Approximate values from a learned model for known or invented materials (not simulated directly).

- a-GeO2–SrO (88 mol% GeO2, 12 mol% SrO): ML-r2SCAN+rVV10 (remark: a learned potential made the glass) density 4.06 g/cm³
- a-SnO2–Ga2O3 (90.7 mol% SnO2, 9.3 mol% Ga2O3): ML-r2SCAN+rVV10 (remark: a learned potential made the glass) density 6.42 g/cm³